In place of calculations or measurements, all entries below give a machine-learned model's estimate of what the named method would yield. Some random noise has been added.

[ML-predicted HSE06] The capture energy (drop in energy on adding one neutral interstitial to the neutral cluster) for a vacancy whose nearest neighbours include four Sb in diamond-cubic Ge (Fd-3m) after capturing zirconium at an interstitial site is 1.6 eV.
Using ML-predicted HSE06, we find that the binding energy (positive if they attract) (between neutral defects) for a substitutional O impurity neighboring a substitutional Mo impurity in α-Ge is 2.85 eV.
The ML-predicted r2SCAN segregation energy (final minus initial energy as the dopant leaves the semiconductor interior for the best interface site) for the Al_i defect where amorphous titanium dioxide meets silicon (001) (remark: an idealized interface; a learned potential made the glass) is -2.86 eV.
For a system consisting of a titanium–chlorine defect pair (Ti_i–Cl_i) in rutile GeO2, the ML-predicted HSE06 association energy (positive = bound) for neutral defects is about 3.62 eV.
Estimated binding energy (positive if they attract) (between neutral defects) for a silver–manganese defect pair (Ag_i–Mn_i) in anatase TiO2 (ML-predicted HSE06): about 0.1 eV.
The ML-predicted r²SCAN+rVV10 number for the work of separation after relaxation of an interface holding fluorine at 0.18 monolayer coverage between silver (001) and Al-terminated Ti2AlC (0001) (remark: this method has passed no lab check, and failed one on pairs that react) is 1.8 J/m2.
Property: neutral complex binding energy; system: one oxygen atom in place of a host S atom and tantalum at a site normally held by W in adjacent positions in the 1L tungsten disulfide lattice; ML-predicted HSE06 value: 0.7 eV.
System: the arsenic-niobium pair (As_Si–Nb_i) in zinc-blende SiGe (an ordered alloy); functional: ML-predicted HSE06; E_b for neutral defects (positive means attraction): 0.0 eV.
For a film of molybdenum (110) on Co-terminated cobalt monosilicide (111) with 5.0 oxygen atoms per square nanometre at the interface (remark: not checked against measurements), we find the ML-predicted r2SCAN relaxed work of adhesion to be 1.94 J/m2.
